These calculated values have been blurred a little, so none is exact

wurtzite AlN (P63mc), Hf on Al's site next to Zr on Al's site | approximate HSE06 | E_b (Hf_Al× + Zr_Al′ → (Hf_Al–Zr_Al)′, positive if bound): 1.54 eV
monoclinic HfO2 (P21/c), defect pair of indium substituting for hafnium and strontium substituting for hafnium | approximate HSE06 (remark: the host may rearrange around In_Hf–Sr_Hf(0); the host may rearrange around In_Hf–Sr_Hf(-1)) | ε(0/-1) − E_v: 0.69 eV
θ-Al2O3, migration of the vanadium interstitial, charge state +3, unpaired electrons: 2 | approximate r2SCAN | E_mig along [0 1 0]: 0.77 eV
4H-SiC, defect pair of chlorine substituting for carbon and titanium substituting for silicon | approximate HSE06 | E_b (Cl_C× + Ti_Si× → (Cl_C–Ti_Si)×, positive if bound): 1.43 eV
m-ZrO2, defect pair of germanium substituting for zirconium and a vacant zirconium site | approximate HSE06 (remark: Ge_Zr–v_Zr(-4) may not be converged; v_Zr can rearrange into a lower defect) | E_b (E_F = E_v + E_g/2, positive if bound): 0.5 eV